Estimates, from a fitted model

# ML-estimated heat of formation [eV atom⁻¹]; ML-estimated volume per atom V₀ [Å³ per atom]
ThTl3 (#221) | -0.28 27.0
EuUO4 | -3.67 13.60
SiPo2 | -0.01 34.1
Tb3U2Ge10 | -0.61 20.6
PuSrO3 | -3.45 15.48
Pu2MnSe5 | -1.47 23.6